These calculated values have been blurred a little, so none is exact.

Entry for the (Mg_Si–Na_i) defect complex in α-quartz SiO2 (remark: the host may rearrange around Mg_Si(0)): approximate HSE06 pairing energy for neutral defects (energy released on pairing) = about 6.66 eV.
The approximate r2SCAN functional places the lowest energy found relative to the nearest-neighbour configuration for defects 3.98 Å apart in charge state -1 for the (P_S–W_Mo) defect complex in 2H-MoS2 (P63/mmc) at about -0.12 eV.
Within approximate r2SCAN, the upper bound on the 3D migration barrier for Mo diffusing interstitially in α-quartz GeO2 (+2 charge state, unpaired electrons: 2) comes to 0.95 eV.
Going by approximate HSE06, the migration barrier in all three dimensions for Ga migration by the interstitial mechanism in Ge (Fd-3m, diamond-cubic, charge +1) should be 1.35 eV.
For reference, the approximate r2SCAN pairing energy for (Sc_Hf-Ti_Hf) (q = -2) formed from Sc_Hf (q = -1) + Ti_Hf (q = -1) (energy released on pairing) for the (Sc_Hf–Ti_Hf) defect complex in ferroelectric orthorhombic HfO2 is about -0.1 eV.
The approximate r2SCAN+rVV10 with HSE06 band edges functional places the valence band lineup (bottom layer measured from the top layer) for a vertical WTeS/HgI2 heterostructure of monolayers (remark: this method failed a lab check: barrier for holes) at -0.9 eV.
Within approximate r2SCAN+rVV10 with HSE06 band edges, the conduction band lineup (film measured from the substrate) for the hexagonal WS2(0001)/orthorhombic LaGaO3(110) interface comes to about -3.20 eV.
Density functional theory with approximate r2SCAN (VASP, unrelaxed, k points: 4) puts the n-SBH change for P for Si in the film (site 2, with 4 Co and 2 Si as neighbours) at a contact of amorphous Co0.50Si0.50 on Si, sample 1 at -0.04 eV.
Going by approximate HSE06, the (0/2-) defect level above the top of the valence band for the (H_i–H_i) defect complex in low quartz (SiO2) (remark: the host may rearrange around H_i–H_i(-2)) should be about 7.29 eV.
In approximate HSE06, the metastable (5+/4+) defect level below the bottom of the conduction band associated with the (C_O–La_Hf) defect complex in hafnium zirconium oxide HfZrO4 (Pc, ordered alloy structure) (remark: the host may rearrange around C_O–La_Hf(+5); C_O–La_Hf(+5) may not be converged) is 1.53 eV.
Note that the approximate HSE06 + spin-orbit coupling conduction band lineup (second layer measured from the first layer) for the interface of InxAl1−xSb (x = 0.625) with InSb, strained to In0.75Al0.25Sb (001) is -0.3 eV.
